Values estimated by a neural network (not calculations):

[ML-r²SCAN] Nb7Cu7SiPd in Amm2: estimated band gap = 0.00 eV
[ML-r²SCAN] GaNi2Y2 in Cmmm: estimated band gap = 0.00 eV
[ML-r2SCAN+U] Ni3FeV4O16 in Pm: estimated band gap = 0.23 eV
[ML-r²SCAN] BiIn14Sb in Amm2: estimated band gap = 0.00 eV
[ML-r2SCAN+U] CaMg3VO5 in R3m: estimated band gap = 2.22 eV
[ML-r²SCAN] Sr2SiS4 in P21: estimated band gap = 3.57 eV
[ML-r²SCAN] Ni10Cd3YLa6 in Cmmm: estimated band gap = 0.00 eV
[ML-r²SCAN] Cu4PtHf in F-43m: estimated band gap = 0.00 eV
[ML-r²SCAN] Mg6PtNp2 in Immm: estimated band gap = 0.00 eV
[ML-r²SCAN] NpBa2O4 in P41: estimated band gap = 1.39 eV
[ML-r2SCAN0] lead sulphate in I41/amd: estimated band gap = 6.89 eV
[ML-r2SCAN+rVV10] Fe2In3NpI8Br6 in P-1: estimated band gap = 0.50 eV
[ML-r²SCAN] Fe2Lu2Si2C in C2/m: estimated band gap = 0.00 eV
[ML-r²SCAN] ScIn2Al in P4mm: estimated band gap = 0.00 eV
[ML-r²SCAN] Al3Cu in I-42m: estimated band gap = 0.00 eV
[ML-r2SCAN+U] NaGaW2O8 in P2/c: estimated band gap = 3.70 eV